crystal, symmetry, theory, thin-film piezo coefficient e31f (max.) [C m⁻²]
Cu6MoW2O15, P2221, ML-r2SCAN and HSE06, 0.138
tetragonal Au2GaAlSe4, #82, ML-r²SCAN, 0.350
orthorhombic KBi(SO4)Cl2, #19, ML-r²SCAN, 0.216
triclinic KNaLiAs, #1, ML-r²SCAN, 0.224
SrGaPO, P63mc, ML-r²SCAN, 0.49
YFeSeO6, R3m, ML-r2SCAN+U, 0.51
SrAl2SiS6, P1, ML-r²SCAN, 0.58
Al4Sb3As, P-43m, ML-r2SCAN+rVV10 and r2SCAN, 0.085
tetragonal AgInGeSe4, #82, ML-r2SCAN+rVV10 and r2SCAN, 0.240
cubic Sr8Al6P2SO13, #217, ML-r²SCAN, 0.42
monoclinic Ga3CrO6, #7, ML-r2SCAN+U and HSE06, 0.51
monoclinic Zn3ZrO5, #7, ML-r²SCAN, 1.18
cubic DyHO, #216, ML-r²SCAN, 0.156
tetragonal Ba3BeTe4, #121, ML-r2SCAN+rVV10 and r2SCAN, 0.50
tetragonal Cd2TeO, #122, ML-r2SCAN+rVV10 and r2SCAN, 0.40
orthorhombic Ca3ScCr4F20, #46, ML-r2SCAN+U and HSE06, 0.165